Output of a DFT surrogate for known or invented materials (not first-principles results).

ML-r2SCAN+rVV10 run on CuP4Se3Br (space group Cmce) finished: effective hole mass = 1.50 m_e
ML-r2SCAN+U run on GePdPt2O6(201) (space group Cmmm) finished: surface energy = 1.32 J/m^2
ML-r2SCAN with hybrid band edges run on a-SiO2 on a Ga2AsSb substrate (remark: a learned potential made the glass; this method failed a lab check) finished: ΔEc (barrier for electrons) = 4.08 eV
ML-r2SCAN+rVV10 with HSE06 band edges run on K3OI(100) deposited on monoclinic BiVO4(010) finished: valence band step from BiVO4 to K3OI = 1.09 eV
ML-r2SCAN+rVV10 run on zirconium aluminum tantalum oxide glass (Zr0.79Al0.12Ta0.09O1.985) (remark: a learned potential made the glass) finished: Young's modulus E = 138 GPa
ML-r²SCAN run on GeSb2Se4 (space group R3m) finished: ΔHf = -0.21 eV per atom
ML-r2SCAN+rVV10 run on LiZn(100)/Ag2O3(110) interface (remark: this method failed a lab check) finished: work of separation = 6.11 J/m^2
ML-HSE run on BaSrSn2F12 (space group P2/c) finished: predicted energy gap = 7.36 eV